Rough figures, taken from calculations and perturbed at random.

With the approximate r2SCAN (VASP, relaxed) functional, the electron Schottky barrier shift ΔφBn for wide sample 6 of the Si0.5Ge0.5/amorphous Ti0.50(Si,Ge)0.50 interface with Sb in place of Si at site 1 of layer 4 (surrounded by 1 Ge and 3 Si) works out to -0.32 eV.
System: a complex of a phosphorus-on-silicon substitution and a phosphorus-on-silicon substitution in HfSiO4 (hafnium orthosilicate) (I41/amd); functional: approximate hybrid DFT (HSE06); metastable (3−/2−) triple acceptor level below the conduction band: about 0.74 eV.
Density functional theory with approximate DFT (r2SCAN) puts the E(dopant in In0.5Al0.5As) − E(dopant in InP) for S in place of As or P at the interface of In0.5Al0.5As on InP(001) (1.43×10¹⁴ per cm²) at about 0.08 eV.
Approximate r2SCAN (Ansatz, on a learned potential's structure, grain ang: 18, mesh ang: 48, relaxed ang: 10) predicts the per-defect segregation energy for a Σ11(113) rhodium grain boundary containing an interstitial phosphorus impurity at site 1 to be about -1.2 eV.
Here the work of separation for P212121 Ag2GeO3(010) with a C2/m TaSb2(10-1) overlayer (remark: this method failed a lab check: work of separation) is given by approximate r2SCAN+rVV10 as 1.1 J/m2.
When a vertical Mo0.5W0.5Te2/HfSeS heterostructure of monolayers (remark: this method failed a lab check: barrier for holes) is treated with approximate r2SCAN+rVV10 with HSE06 band edges, the valence band discontinuity ΔEv (positive if higher in HfSeS) is -1.22 eV.
The approximate hybrid DFT (HSE06) result for the metastable (2−/−) double acceptor level below the conduction band of a complex of an yttrium-on-zirconium substitution and a magnesium-on-zirconium substitution in baddeleyite (zirconium dioxide) is 3.4 eV.
If approximate DFT (r2SCAN) is used for S in place of Ge at the interface of GaAs on Ge(110) (1.46×10¹⁴ per cm²) (remark: another sort of site lies lower), the resulting solute segregation energy ΔE_seg referenced to a bulk-like site in Ge is about -0.49 eV.
For the (−/0) acceptor level above the valence band of an indium-on-hafnium substitution in ferroelectric orthorhombic hafnia, approximate hybrid DFT (HSE06) yields about 0.53 eV.
At the approximate hybrid DFT (HSE06) level, the binding energy of the complex (neutral defects, > 0 is attractive) for a complex of a zinc-on-indium substitution and a tin-on-indium substitution in c-indium(III) oxide is 2.40 eV.
The short answer is that the approximate r2SCAN (Ansatz, on a learned potential's structure, grain ang: 15, mesh ang: 32, relaxed ang: 10) per-defect segregation energy for the Mo Σ5(310) GB with two S interstitials (sites 1 and 3) is about -2.33 eV.
We report the approximate hybrid DFT (HSE06) (−/0) acceptor level above the valence band for a complex of an oxygen-site vacancy and a zirconium-on-hafnium substitution in ferroelectric orthorhombic hafnia as about 5.6 eV.
If you need the unrelaxed interfacial separation energy per unit area for largely disordered Al3Pt on amorphous HfO2 with 7 O/nm² between them (remark: a learned potential made the glass), approximate DFT (r2SCAN) gives about 2.67 J/m2.
The predicted interfacial segregation energy relative to bulk InAs for H as an interstitial at the interface of InAs on GaSb(001) (1.33×10¹⁴ per cm²), using approximate DFT (r2SCAN), is -0.11 eV.
The approximate r2SCAN+rVV10 prediction for the unrelaxed separation energy per unit area of monolayer TiS3 on Fe(110) (remark: the sheet didn't stay whole) is about 2.94 J/m2.
Using approximate hybrid DFT (HSE06), we find that the (−/+) transition level above the valence band for a complex of a sodium interstitial and a hafnium-on-silicon substitution in α-quartz silicon dioxide (remark: the host may rearrange around Hf_Si–Na_i(-1)) is 6.29 eV.
Here the energy of the highest saddle point for an impurity jump for diffusion of the Sn(Y)-V(Y) complex in YOF (yttrium oxyfluoride) (R-3m, rhombohedral, q=-2) is given by approximate DFT (r2SCAN) as about 1.9 eV.
